{"formula": "BrNi3Ga2", "sg": "P-62m, no. 189", "xc": "ML-r2SCAN", "cohesive energy [eV/atom]": 3.84}
{"formula": "Ba3YPt8", "sg": "R3m", "xc": "ML-r2SCAN", "cohesive energy [eV/atom]": 5.56}
{"formula": "Li23Ca6Ta3N16", "sg": "I-43m, no. 217", "xc": "ML-r2SCAN", "cohesive energy [eV/atom]": 4.04}
{"formula": "Nb4V2Ge3C3", "sg": "C2/c", "xc": "ML-r2SCAN", "cohesive energy [eV/atom]": 6.40}
{"formula": "Ni2Ag2Be3Si", "sg": "Pn-3m, no. 224", "xc": "ML-r2SCAN", "cohesive energy [eV/atom]": 3.94}
{"formula": "Rb3Lu6Al13Cd2", "sg": "C2/m", "xc": "ML-r2SCAN+rVV10", "cohesive energy [eV/atom]": 3.72}
{"formula": "C20H14CdO10", "sg": "P-1", "xc": "ML-r2SCAN+rVV10", "cohesive energy [eV/atom]": 5.29}
{"formula": "Nb4As3IrSe16", "sg": "Pnma, no. 62", "xc": "ML-r2SCAN+rVV10", "cohesive energy [eV/atom]": 4.27}